Values estimated by a neural network for real and hypothetical materials (not first-principles results):

According to ML-r2SCAN+rVV10, BL Nb2PdTe6 (remark: this method failed a lab check) has a work of separation of 0.360 J/m^2.
At the ML-r2SCAN+rVV10 level, bilayer AgIO3 (remark: this method failed a lab check) shows a work of separation of 0.739 J/m^2.
According to ML-r2SCAN+rVV10, bilayer Bi2OSe2 (remark: this method failed a lab check) has a work of separation of 0.317 J/m^2.
At the ML-r2SCAN+rVV10 level, BL CrNCl3 (remark: this method failed a lab check) shows a work of separation of 0.161 J/m^2.
According to ML-r2SCAN+rVV10, BL NaTi2O4(OH) (remark: this method failed a lab check) has a work of separation of 0.502 J/m^2.
According to ML-r2SCAN+rVV10, BL PdC4N2H8O4 (remark: this method failed a lab check) has a work of separation of 0.399 J/m^2.
According to ML-r2SCAN+rVV10, BL NbNi2S3 (remark: this method failed a lab check) has a work of separation of 0.359 J/m^2.
According to ML-r2SCAN+rVV10, BL ZrTiS4 (remark: this method failed a lab check) has a work of separation of 0.296 J/m^2.
According to ML-r2SCAN+rVV10, BL NbFeTe4 (remark: this method failed a lab check) has a work of separation of 0.365 J/m^2.
According to ML-r2SCAN+rVV10, BL CuCH3Br (remark: this method failed a lab check) has a work of separation of 0.225 J/m^2.
At the ML-r2SCAN+rVV10 level, BL NaInI4O12 (remark: this method failed a lab check) shows a work of separation of 0.756 J/m^2.
At the ML-r2SCAN+rVV10 level, bilayer CdIn2Se4 (space group 160) (remark: this method failed a lab check) shows a work of separation of 0.307 J/m^2.
According to ML-r2SCAN+rVV10, BL Sb2Se3 (remark: this method failed a lab check) has a work of separation of 0.302 J/m^2.
According to ML-r2SCAN+rVV10, BL Ta2O5 (remark: this method failed a lab check) has a work of separation of 0.434 J/m^2.
According to ML-r2SCAN+rVV10, BL Cu3S2O6I2 (remark: this method failed a lab check) has a work of separation of 0.249 J/m^2.
At the ML-r2SCAN+rVV10 level, BL Ta2AgS4 (remark: this method failed a lab check) shows a work of separation of 0.404 J/m^2.
At the ML-r2SCAN+rVV10 level, BL CuTeBr (remark: this method failed a lab check) shows a work of separation of 0.318 J/m^2.
At the ML-r2SCAN+rVV10 level, bilayer HfZrSe4 (remark: this method failed a lab check) shows a work of separation of 0.285 J/m^2.
At the ML-r2SCAN+rVV10 level, bilayer Hg3PSe4I (remark: this method failed a lab check) shows a work of separation of 0.305 J/m^2.
At the ML-r2SCAN+rVV10 level, bilayer ZrF(OH) (remark: this method failed a lab check) shows a work of separation of 0.597 J/m^2.
At the ML-r2SCAN+rVV10 level, bilayer RbCTeO3F3 (remark: this method failed a lab check) shows a work of separation of 0.239 J/m^2.
According to ML-r2SCAN+rVV10, BL ZrTiSe4 (remark: this method failed a lab check) has a work of separation of 0.310 J/m^2.
According to ML-r2SCAN+rVV10, BL NbTe4I (remark: this method failed a lab check) has a work of separation of 0.284 J/m^2.
At the ML-r2SCAN+rVV10 level, bilayer TaNi2Se3 (remark: this method failed a lab check) shows a work of separation of 0.343 J/m^2.